# Machine-learning estimates for possibly hypothetical materials (not first-principles results)

| compound | symmetry | theory | remark | estimated absorption onset relative to the band gap [eV] |
|---|---|---|---|---|
| CeNa$_{3}$Sb$_{2}$Te$_{6}$ | C2/m | ML-r2SCAN+rVV10 shifted to the HSE06 gap | - | 0.346 |
| C$_{14}$H$_{38}$P$_{4}$MnO$_{10}$ | P$\bar{1}$ | ML-r2SCAN+rVV10 shifted to the HSE06 gap | - | 1.259 |
| PbSnF$_{4}$ (lead tin tetrafluoride) | P4/mmm | ML-r2SCAN shifted to the HSE06 gap | - | 0.549 |
| As$_{12}$BiBr$_{3}$H$_{12}$Se$_{2}$ | P$\bar{1}$ | ML-r2SCAN shifted to the HSE06 gap + SOC | - | 0.117 |
| KP$_{2}$S$_{7}$Y | P2$_{1}$/c | ML-r2SCAN shifted to the HSE06 gap + SOC | - | 0.103 |
| Rb$_{3}$S$_{3}$Sc | C2/m | ML-r2SCAN+rVV10 shifted to the HSE06 gap | - | 0.201 |
| AlAsGe | Imm2 | ML-r2SCAN+rVV10 shifted to the HSE06 gap | - | 0.520 |
| Pt2TiO6 | Pbcn | ML-r2SCAN shifted to the HSE06 gap | - | 0.203 |
| Br$_{4}$O$_{4}$Sm$_{3}$U | Amm2 | ML-r2SCAN+rVV10 shifted to the HSE06 gap | 4f levels left out | 0.135 |
| Ga$_{2}$Te$_{3}$ (gallium sesquitelluride) | P$\bar{4}$m2 | ML-r2SCAN shifted to the HSE06 gap | - | 0.382 |
| Cu7AgPt4Br3Cl21 | R-3 | ML-r2SCAN+rVV10 shifted to the HSE06 gap | - | 0.071 |
| Sr3CaPa2O9 | P-3m1 | ML-r2SCAN shifted to the HSE06 gap + SOC | - | 0.503 |
| Lu$_{2}$NiO$_{6}$Zr | P2$_{1}$/c | ML-r2SCAN+U shifted to the HSE06 gap | - | 0.111 |
| Al$_{3}$F$_{18}$Sc$_{2}$Y | Fddd | ML-r2SCAN shifted to the HSE06 gap | - | 0.144 |
| Rb3Cs(CrO4)2 | P-3m1 | ML-r2SCAN shifted to the HSE06 gap | - | 0.041 |
| C$_{11}$H$_{4}$O$_{3}$As$_{2}$ | P2$_{1}$ | ML-r2SCAN+rVV10 shifted to the HSE06 gap | - | 0.072 |